Surrogate-model predictions for known or invented materials:

According to ML-r2SCAN, As7 La1 (P2$_1$/c, no. 14) has a predicted bandgap energy of 0.62 eV. According to ML-r2SCAN, Mo1 Ta4 Zr1 (C2/m, no. 12) has a predicted bandgap energy of 0.00 eV.